Estimates, from a fitted model

# ML-estimated band gap [electron-volts]; ML-estimated melting point T_m [K]; ML-estimated shear modulus [gigapascals]
TmPS2O8: 6.46 923 22.9
Cl2O5: 4.46 240 7.2
Ag2Pt0.05Pd0.95O2: 0.25 1096 20.4
Ga0.046Ge0.945Bi0.0028Sn0.0062 (Fd-3m): 0.54 840 40.6
Cs6Si6Hg3Sb4S24: 2.67 915 11.0
Ba2AlAgS4 (I-42m): 2.96 1536 22.6
Pd0.4Pt0.6S2: 0.75 1181 31.8
K0.75Cs0.25LuS2: 3.93 1878 30.4
Cs2K0.95Na0.05LaCl6 (Fm-3m): 6.66 1069 8.2
CuIn0.95Sc0.05Te2: 1.02 1055 19.0
Tl4HgF6: 3.29 607 9.8
ErAs2BiO8 (I41/amd): 3.83 1542 50
Co0.7Hg6.8As4Cl6: 1.75 608 12.1
KEuSiO4: 3.36 1651 39.4
KZn4(LaO3)3: 3.57 1755 48.3
Li3Mo3As0.6P2.4O17: 3.35 988 30.7
W0.96Mo0.04S2: 2.07 1662 42.4
Sm0.05Dy0.95CrO3: 3.19 2657 107
RbBe2Cu3Se5 (C2/m): 1.26 1165 19.5
Cs2Ti0.71Sn0.29Br6: 1.78 811 6.0
BaCdCl4: 5.47 940 11.1
NdIn2GaP4: 1.23 1325 34.6
Se0.1Te0.9: 0.47 667 15.5
Ba0.97Sr0.03SnS2: 2.34 1286 18.2